{"compound": "amorphous Al39Hf31Mg17Ti13 oxide", "method": "ML-r2SCAN+rVV10", "remark": "a learned potential made the glass", "density [g/cm³]": 5.7}
{"compound": "MgTe2", "space_group": "Pa-3", "system": "N on Te's site", "method": "ML-HSE06", "remark": "further charges may be stable", "transition level above valence band (0/-1) [eV]": 0.1}
{"compound": "GaBa2O3", "space_group": "No. 186", "system": "oxygen vacancy", "method": "ML-HSE06", "remark": "further charges may be stable", "transition level above valence band (+1/0) [eV]": 1.1}
{"compound": "Ni2Si on diamond(001)", "method": "ML-r2SCAN", "interface energy [J/m²]": 4.0}